amorphous BiGaSiS (atomic ratio Bi:Ga:Si:S = 33:14:10:43) by an ML model of a learned potential -> density (d) 4.4 g cm⁻³
MnV2O7 (Pa-3), (210) surface, from the bulk band edges by ML-HSE06 -> ionization potential (IP) 9.7 eV
SrAu3Y2 (#12), (201) surface by ML-r2SCAN -> specific surface energy 0.8 J m-2
BaLiScTe2S (#63), migration of the Li interstitial, ion charge: 1, path: the easiest by ML-r²SCAN+rVV10 on a learned potential's paths -> migration barrier 0.5 eV